Estimated by a model fitted to DFT

crystal & method & work of separation [J/m²] \\
\hline
Ba$_3$As$_2$O$_8$(0001) (R$\bar{3}$m) on a Rb$_2$HgO$_2$(001) (I4/mmm) substrate & surrogate r²SCAN+rVV10 & 0.48 \\
Cu(100) (Fm$\bar{3}$m) on a Mg(0001) (P6$_3$/mmc) substrate & surrogate r²SCAN+rVV10 & 2.31 \\